Formula & Symmetry & Case & Functional & Result \\
\hline
RuHf3Sn4 & I4/mmm & - & ML-r2SCAN & plasma frequency 3.66 eV \\
Ir3Ni6Y2La4 & P6_3mc, no. 186 & (0001) facet & ML-r2SCAN & work function φ 2.49 eV \\